At the ML-r2SCAN+rVV10 level, UGd2Se5 (space group Pnma) shows a hole mass of 1.93 m_e.

According to ML-r2SCAN, RbMg(NH)(NH2) (space group Pnma) has a hole mass of 2.06 m_e.

At the ML-r2SCAN level, Zn5Ca2Sr2As6 (space group Cm) shows a hole mass of 0.39 m_e.

According to ML-r2SCAN, MoGaCuO5 (space group P-1) has a hole mass of 5.7 m_e.